F2IBr2 in C2/c / ML-r2SCAN+rVV10 / cohesion energy calculated with SO coupling: 1.97 eV per atom
cubic AlP(110) deposited on half-Heusler ZrCoBi(110) / ML-r2SCAN+rVV10 with HSE06 band edges / conduction band offset of the film with respect to the substrate: 0.12 eV